Approximate values from a learned model for real and hypothetical materials (not first-principles results).

BeMnSe$_{2}$ in P-4m2, evaluated at temperature T = 300 K
functional: ML-r2SCAN+rVV10
isotopically pure lattice thermal conductivity: 25.5 W/(m K)